Machine-learning estimates for known or invented materials (not simulated directly):

We ran ML-r²SCAN+rVV10 on I4/mmm BaO2(001) on I41/amd BaCu2O2(001) (remark: this method failed a lab check) and found that its work of separation W_sep is 0.86 J/m^2.

We ran ML-r²SCAN+rVV10 on HfGeO4 (001) (I41/a)/Si3N4 (10-10) (P31c) (remark: this method failed a lab check) and found that its work of separation W_sep is 2.28 J/m^2.

When Fm-3m SrCl2(111) on P6/mmm TiB2(10-11) is calculated with ML-r²SCAN+rVV10 (remark: this method failed a lab check), the work of separation W_sep is 0.54 J/m^2.

We ran ML-r²SCAN+rVV10 on Cu2CdSnTe4 (101) (I-42m)/TiO2 (112) (I41/amd) (remark: this method failed a lab check) and found that its work of separation W_sep is 0.37 J/m^2.

When Ag (100) (Fm-3m)/InSb (100) (F-43m), coincidence cell 2 is calculated with ML-r²SCAN+rVV10 (remark: this method failed a lab check), the work of separation W_sep is 1.38 J/m^2.

We ran ML-r²SCAN+rVV10 on RbCaF3 (100) (Pm-3m)/RbLaO2 (10-14) (R-3m) (remark: this method failed a lab check) and found that its work of separation W_sep is 1.17 J/m^2.

When Imma Zn2SnO4(010) [spinel (110)] on Fm-3m CaS(100) is calculated with ML-r²SCAN+rVV10 (remark: this method failed a lab check), the work of separation W_sep is 1.50 J/m^2.

We ran ML-r²SCAN+rVV10 on Pa-3 PtAs2(100) on Fm-3m NdN(100) (remark: this method failed a lab check) and found that its work of separation W_sep is 1.29 J/m^2.

We ran ML-r²SCAN+rVV10 on AlAs (111)A (F-43m)/CdSe (10-10) (P63mc) (remark: this method failed a lab check) and found that its work of separation W_sep is 0.93 J/m^2.

When Fm-3m BaO(100) on R-3 Y6WO12(10-11), fit 2 is calculated with ML-r²SCAN+rVV10 (remark: this method failed a lab check), the work of separation W_sep is 1.20 J/m^2.

When Co2AlSi2 (11-20) (P-3m1)/InP (110) (F-43m) is calculated with ML-r²SCAN+rVV10 (remark: this method failed a lab check), the work of separation W_sep is 1.61 J/m^2.

When R-3 CaSnO3(0001) on I-42d AgAlSe2(110) is calculated with ML-r²SCAN+rVV10 (remark: this method failed a lab check), the work of separation W_sep is 0.42 J/m^2.

We ran ML-r²SCAN+rVV10 on LiPd (0001) (P-6m2)/MoSi2 (101) (I4/mmm) (remark: this method failed a lab check) and found that its work of separation W_sep is 3.32 J/m^2.

When P4/nmm NdOBr(001) on Pa-3 CuS2(100) is calculated with ML-r²SCAN+rVV10 (remark: this method failed a lab check), the work of separation W_sep is 0.31 J/m^2.

We ran ML-r²SCAN+rVV10 on Mo3B2 (100) (P4/mbm)/Cu2ZnSnS4 (001) (I-4) (remark: this method failed a lab check) and found that its work of separation W_sep is 3.35 J/m^2.

We ran ML-r²SCAN+rVV10 on Cu3NbS4 (110) (P-43m)/SrRuO3 (010) (Pnma) (remark: this method failed a lab check) and found that its work of separation W_sep is 1.33 J/m^2.

We ran ML-r²SCAN+rVV10 on YSi (010) (Cmcm)/BaMg2Sb2 (0001) (P-3m1), coincidence cell 2 (remark: this method failed a lab check) and found that its work of separation W_sep is 1.13 J/m^2.

When K2S (110) (Fm-3m)/BiInO3 (010) (Pna21) is calculated with ML-r²SCAN+rVV10 (remark: this method failed a lab check), the work of separation W_sep is 0.97 J/m^2.

When Fm-3m TbTe(100) on P-3m1 CaZn2As2(0001) is calculated with ML-r²SCAN+rVV10 (remark: this method failed a lab check), the work of separation W_sep is 0.86 J/m^2.

When Ta2B (101) (I4/mcm)/InGaO3 (0001) (P63/mmc) is calculated with ML-r²SCAN+rVV10 (remark: this method failed a lab check), the work of separation W_sep is 3.21 J/m^2.

When NbP (001) (I41md)/PbS (100) (Fm-3m) is calculated with ML-r²SCAN+rVV10 (remark: this method failed a lab check), the work of separation W_sep is 2.65 J/m^2.

We ran ML-r²SCAN+rVV10 on FePt (001) (P4/mmm)/LiBr (100) (Fm-3m) (remark: this method failed a lab check) and found that its work of separation W_sep is 0.58 J/m^2.

We ran ML-r²SCAN+rVV10 on P63/mmc Tb(0001) on P42/mnm MgSb2O6(101) (remark: this method failed a lab check) and found that its work of separation W_sep is 5.72 J/m^2.

When ZrTe (11-20) (P-6m2)/Si (111) (Fd-3m) is calculated with ML-r²SCAN+rVV10 (remark: this method failed a lab check), the work of separation W_sep is 2.02 J/m^2.

We ran ML-r²SCAN+rVV10 on Ge2Sb2Te5 (0001) (P-3m1)/Hf (0001) (P63/mmc) (remark: this method failed a lab check) and found that its work of separation W_sep is 2.08 J/m^2.

We ran ML-r²SCAN+rVV10 on MnPt (110) (P4/mmm)/Ba2TiO4 (10-1) (P21/c) (remark: this method failed a lab check) and found that its work of separation W_sep is 1.35 J/m^2.

We ran ML-r²SCAN+rVV10 on Hf2Si (001) (I4/mcm)/Ta4N5 (001) (I4/m) (remark: this method failed a lab check) and found that its work of separation W_sep is 3.86 J/m^2.

When NbN (10-10) (P-6m2)/RuSb2 (101) (Pnnm) is calculated with ML-r²SCAN+rVV10 (remark: this method failed a lab check), the work of separation W_sep is 1.54 J/m^2.

We ran ML-r²SCAN+rVV10 on Ba3In2O6 (001) (I4/mmm)/GaP (100) (F-43m) (remark: this method failed a lab check) and found that its work of separation W_sep is 1.14 J/m^2.

When GeTe (100) (Fm-3m)/Mo2C (010) (Pbcn) is calculated with ML-r²SCAN+rVV10 (remark: this method failed a lab check), the work of separation W_sep is 2.78 J/m^2.

When Ba2OTe (001) (P4/nmm)/BaTiO3 (110) (P4mm) is calculated with ML-r²SCAN+rVV10 (remark: this method failed a lab check), the work of separation W_sep is 0.50 J/m^2.

When Ba3P2O8 (0001) (R-3m)/SiC (111)A (F-43m), coincidence cell 3 is calculated with ML-r²SCAN+rVV10 (remark: this method failed a lab check), the work of separation W_sep is 1.30 J/m^2.